Surrogate-model predictions

At the estimated HSE06 level, the Pt interstitial, q = +1 in orthorhombic YF3 shows a hopping barrier for long-range diffusion of 1.48 eV. According to estimated r2SCAN, Ge(Ni) diffusing via V(Ni) in NiSi2 (fluorite-type) has a kinetic barrier to long-range diffusion of 3.29 eV. According to ML-estimated r2SCAN, C-site N with an adjacent C vacancy in charge state -1 in SiC in F-43m (3C) has a migration enthalpy of 3.78 eV. According to ML-estimated HSE06, the Hf interstitial [+1] in WSe2 in P63/mmc (bulk 2H) has a kinetic barrier to long-range diffusion of 1.85 eV.